{"compound": "Ba2Ca4KO8Pb3Ra2", "space_group": "P1", "system": "at 300 kelvin", "method": "ML-r2SCAN+rVV10", "heat capacity at constant volume (C_v) [MJ/(m³ K)]": 1.75}
{"compound": "Be8Hg3MgTe12", "space_group": "Cmc2_1", "method": "ML-r2SCAN meta-GGA", "estimated dE_g^dir/d ln V [eV]": 0.37}